Surrogate-model predictions

Crystal & Symmetry & System & Functional & Remark & Result \\
\hline
2H-MoS2 & P63/mmc & Zn on Mo's site next to a vacancy of S & ML-predicted HSE06 hybrid DFT & - & binding energy (positive if they attract) (Zn_Mo(-1) + v_S(0) → Zn_Mo–v_S(-1)) 1.22 eV \\
monoclinic hafnia & #14 & (Lu$_\text{Hf}$ + N$_\text{O}$) complex & surrogate HSE06 hybrid DFT & - & binding energy (positive if they attract) (Fermi level at the conduction band's bottom) -0.42 eV \\
3C-gallium(III) phosphide & - & (F$_\text{P}$ + Mg$_\text{Ga}$) complex & ML-estimated HSE06 hybrid DFT & shallow levels aren't counted & transition level below conduction band (+1/0) 0.97 eV \\
α-quartz silicon dioxide & #154 & (K$_\text{i}$ + Na$_\text{i}$) complex & ML-estimated HSE06 hybrid DFT & - & binding energy (positive if they attract) (between neutral defects) 3.65 eV \\
anatase titania & - & (B$_\text{Ti}$ + Va$_\text{Ti}$) complex & ML-HSE06 hybrid DFT & - & binding energy (positive if they attract) (B_Ti(-1) + v_Ti(-4) → B_Ti–v_Ti(-5)) 0.2 eV \\
c-silicon & - & (Ag$_\text{Si}$ + As$_\text{Si}$) complex & estimated HSE06 hybrid DFT & shallow levels aren't counted & transition level above valence band (+1/0) 0.32 eV \\
4H-silicon carbide & - & migration of the H$_\text{Si}$–Va$_\text{Si}$ pair, neutral & estimated HSE06 hybrid DFT & - & migration barrier 4.88 eV \\
bixbyite indium(III) oxide & #206 & (Be$_\text{In}$ + Mg$_\text{In}$) complex & estimated HSE06 hybrid DFT & - & binding energy (positive if they attract) (Be_In(+1) + Mg_In(-1) → Be_In–Mg_In(0)) 0.84 eV \\
diamond-cubic germanium & - & I$_\text{i}$ migration, +3 charge state & ML-predicted r2SCAN meta-GGA & - & migration barrier 1.89 eV \\
wurtzite aluminum nitride & - & (Cd$_\text{Al}$ + Sb$_\text{Al}$) complex & ML-HSE06 hybrid DFT & shallow levels aren't counted & transition level above valence band (+1/-1) 4.06 eV \\
α-Al2O3 & R-3c & C on Al's site next to Nb on Al's site & ML-estimated HSE06 hybrid DFT & shallow levels aren't counted & transition level above valence band (+3/+1) 3.66 eV \\
monoclinic ZrO2 & P21/c & Cl on O's site next to interstitial Co & surrogate HSE06 hybrid DFT & shallow levels aren't counted & transition level above valence band (0/-1) 4.89 eV \\
rutile germania & - & La$_\text{i}$ migration, +3 charge state & ML-estimated r2SCAN meta-GGA & - & migration barrier 2.13 eV \\
hafnon (hafnium orthosilicate) & - & (Al$_\text{Si}$ + Br$_\text{O}$) complex & estimated HSE06 hybrid DFT & - & binding energy (positive if they attract) (Al_Si(0) + Br_O(+1) → Al_Si–Br_O(+1)) 1.18 eV \\
monoclinic HZO (HfZrO$_{4}$) & #7 & (Be$_\text{i}$ + H$_\text{i}$) complex, alloy with ordered site occupancy & ML-estimated HSE06 hybrid DFT & shallow levels aren't counted & transition level above valence band (+3/+1) 3.48 eV \\
beta-Si3N4 & P63/m & Cd on Si's site next to Sn on Si's site & estimated HSE06 hybrid DFT & - & binding energy (positive if they attract) (Cd_Si(-2) + Sn_Si(-2) → Cd_Si–Sn_Si(-4)) -1.47 eV \\
wurtzite beryllia & - & Au$_\text{i}$ migration, -1 charge state & ML-HSE06 hybrid DFT & - & migration barrier 0.96 eV \\
zinc-blende ZnS & - & migration of the Cu$_\text{Zn}$–Va$_\text{Zn}$ pair, -3 charge state & estimated HSE06 hybrid DFT & - & migration barrier 1.36 eV \\
wurtzite ZnO & P63mc & B on Zn's site next to interstitial Zn & surrogate HSE06 hybrid DFT & shallow levels aren't counted & transition level above valence band (+3/+1) 2.01 eV \\
rhombohedral LAO & #167 & (Li$_\text{La}$ + N$_\text{O}$) complex & surrogate HSE06 hybrid DFT & - & binding energy (positive if they attract) (Li_La(-2) + N_O(0) → Li_La–N_O(-2)) 0.26 eV \\
zinc-blende SiGe & - & (Ge$_\text{i}$ + Mn$_\text{i}$) complex, alloy with ordered site occupancy & surrogate HSE06 hybrid DFT & shallow levels aren't counted & transition level above valence band (+2/+1) 0.05 eV \\
diamond (carbon) & - & (Cr$_\text{C}$ + Mo$_\text{C}$) complex & ML-HSE06 hybrid DFT & - & binding energy (positive if they attract) (Cr_C(-1) + Mo_C(0) → Cr_C–Mo_C(-1)) 2.74 eV \\
ceria (cerium dioxide) & #225 & (As$_\text{O}$ + Fe$_\text{i}$) complex & surrogate HSE06 hybrid DFT & - & binding energy (positive if they attract) (As_O(+3) + Fe_i(+2) → As_O–Fe_i(+5)) -0.05 eV \\
2H-tungsten disulphide & #194 & (Se$_\text{S}$ + Cu$_\text{i}$) complex & surrogate HSE06 hybrid DFT & - & binding energy (positive if they attract) (Fermi level at mid-gap) 0 eV \\